Machine-learning estimates, not calculations

crystal  functional  remark  work of separation [J m-2]
PtSe₂(0001) (P3̄m1) grown on YbIn(100) (Pm3̄m)  ML-estimated r²SCAN+rVV10  -  1.72
AlGaN₂(100) (Pmc2₁) [wurtzite (11-20)] grown on LaAlO₃(101̄4) (R3̄c)  ML-estimated r²SCAN+rVV10  -  2.16
TiB₂(101̄2) (P6/mmm) grown on YNiSb(110) (F4̄3m)  ML-estimated r²SCAN+rVV10  this method failed a lab check: work of separation  3.08
Pm-3m NiAl(111) on I-42d CuGaSe2(110)  ML-estimated r²SCAN+rVV10  this method failed a lab check: work of separation  1.7